Estimated by a model fitted to DFT

With estimated r2SCAN+rVV10, we obtain for Er(10-11) deposited on t-ZrO$_2$(101) (remark: this method failed a lab check: work of separation) a separation work of 2.34 J m-2.
Calculations on HfMo$_2$(110) deposited on CoPt(101) with estimated r2SCAN+rVV10 yield a separation work of 4.43 J m-2.
Calculations on Fm-3m Fe3Al(100) on Fm-3m KCl(100) with estimated r2SCAN+rVV10 (remark: this method failed a lab check: work of separation) yield a separation work of 0.5 J m-2.
Calculations on LiI(100) deposited on Ba$_3$As$_2$O$_8$(0001) with estimated r2SCAN+rVV10 yield a separation work of 0.31 J m-2.
With estimated r2SCAN+rVV10, we obtain for P-3m1 SrZn2P2(10-11) on P42/mnm SnO2(100) a separation work of 0.95 J m-2.
With estimated r2SCAN+rVV10, we obtain for Li(110) on Ta-ended TaN(10−12) (tungsten carbide structure) (remark: this method has passed no lab check, and failed one on pairs that react) an ideal work of separation (W$_{sep}$) of 2.22 J m-2.
Calculations on AuSn(0001) deposited on ZrRh$_3$(110) with estimated r2SCAN+rVV10 yield a separation work of 3.14 J m-2.
With estimated r2SCAN+rVV10, we obtain for ZnGeN$_2$(010) deposited on NdBO$_3$(100) a separation work of 1.39 J m-2.
Calculations on Cmc21 MoP2(010) on P4/nmm LaOF(100) with estimated r2SCAN+rVV10 (remark: this method failed a lab check: work of separation) yield a separation work of 0.53 J m-2.
With estimated r2SCAN+rVV10, we obtain for ScPt$_3$(111) deposited on Pb(110) a separation work of 2.28 J m-2.
With estimated r2SCAN+rVV10, we obtain for PdGe(101) deposited on PtGe$_2$(110) a separation work of 1.76 J m-2.
Calculations on Pnma TiSi(110) on P-3m1 Tm2O2S(01-11) with estimated r2SCAN+rVV10 (remark: this method failed a lab check: work of separation) yield a separation work of 1.31 J m-2.
Calculations on Pm-3m ScPt3(110) on Fm-3m InTe(100) with estimated r2SCAN+rVV10 yield a separation work of 2.32 J m-2.
Calculations on Ga(010) on top of cubic perovskite-type KTaO$_3$(110) with estimated r2SCAN+rVV10 (remark: this method failed a lab check: a work of adhesion's change between two substrates) yield an ideal work of separation (W$_{sep}$) of 0.76 J m-2.
With estimated r2SCAN+rVV10, we obtain for NiSi(011) deposited on HgCdO$_2$(11-1) (remark: this method failed a lab check: work of separation) a separation work of 2.39 J m-2.
With estimated r2SCAN+rVV10, we obtain for LiGa(110) deposited on tetragonal PbTiO$_3$(100) (remark: this method failed a lab check: work of separation) a separation work of 1.21 J m-2.
Calculations on TaN(11-20) (P-6m2) deposited on LaYO$_3$(110) with estimated r2SCAN+rVV10 (remark: this method failed a lab check: work of separation) yield a separation work of 2.24 J m-2.
With estimated r2SCAN+rVV10, we obtain for Cmcm ZrGe2(021) on P-6m2 MoP(10-10) a separation work of 1.81 J m-2.
With estimated r2SCAN+rVV10, we obtain for KMgH$_3$(110) deposited on rhombohedral BaTiO$_3$(11-20) a separation work of 2.08 J m-2.
With estimated r2SCAN+rVV10, we obtain for SrGeO$_3$(10-1) deposited on Ca$_2$AsI(0001) a separation work of 0.55 J m-2.
Calculations on La(111) on top of matlockite-type LaOBr(001) with estimated r2SCAN+rVV10 (remark: this method failed a lab check: a work of adhesion's change between two substrates) yield an ideal work of separation (W$_{sep}$) of 0.59 J m-2.
With estimated r2SCAN+rVV10, we obtain for Fm-3m PtIn2(111) on Pnma SnS(100) (remark: this method failed a lab check: work of separation) a separation work of 0.7 J m-2.
Calculations on TiN(100) deposited on BaSe(100) with estimated r2SCAN+rVV10 (remark: this method failed a lab check: work of separation) yield a separation work of 0.57 J m-2.
Calculations on Ru(10-10) deposited on PdSi(101) with estimated r2SCAN+rVV10 yield a separation work of 3.92 J m-2.